Estimated by a model fitted to DFT

compound	space group	case	theory	result
β-Ga2O3	-	interstitial Li in the first coordination shell of Sn at a site normally held by Ga	surrogate HSE06	association energy for Sn_Ga(+1) + Li_i(+1) → Sn_Ga–Li_i(+2) -0.39 eV
α-quartz SiO2	P3221	substitutional Be on the Si site and the As-on-Si substitution side by side	ML-estimated HSE06	complex binding energy for total charge +1 0.58 eV
zinc-blende GaAs	F-43m	single Ti atom replacing Ga and Nb on the Ga sublattice on neighbouring sites	ML-HSE06	binding energy (positive if they attract) (Nb_Ga(0) + Ti_Ga(0) → Nb_Ga–Ti_Ga(0)) 0.18 eV
α-Al2O3	-	complex of Hf replacing an Al atom and Nb in place of one Al atom	surrogate HSE06	pair binding energy (Hf_Al(-1) + Nb_Al(-1) → Hf_Al–Nb_Al(-2)) 1.79 eV